Crystal & Space group & System & Functional & Result \\
\hline
Rh₃Sn₃In₄Ti₂Sc₆ & P3, no. 143 & - & ML-r2SCAN & predicted band-gap energy 0.0 eV \\
Pt₃Hg₂O₈ & R3̄m, no. 166 & absolute temperature 300 K & ML-r2SCAN & lattice thermal conductivity without isotope scattering 11 W/m-K \\
ZnSr₂O₂Se & R3m, no. 160 & - & ML-r2SCAN & ε_∞ (r2SCAN) 4.3 \\
NiAl(110) on Y₂SiO₅(1̄11) & - & - & ML-r2SCAN+rVV10 with HSE06 band edges & barrier height Φ_Bn 2.7 eV \\
LaSc₃Ga₄O₁₂ & P1̄, no. 2 & absolute temperature 300 K & ML-r2SCAN & lattice thermal conductivity without isotope scattering 5 W/m-K \\
SnCr₃O₉ & Pca2₁, no. 29 & - & ML-r2SCAN+U & effective hole mass 10 m_e \\
WRe6Pt & P-6m2 & (0001) surface & ML-r2SCAN & E_vac − E_F 5.0 eV \\
NiCu₃Mn₂Ba₃As₆ & Pmn2₁, no. 31 & - & ML-r2SCAN & predicted band-gap energy 0.0 eV \\